| Formula | Symmetry | Functional | Formation energy [eV/atom] |
|---|---|---|---|
| Ca8ScTl7PdPt2 | I4/mmm | ML-DFT (r2SCAN) | -0.61 |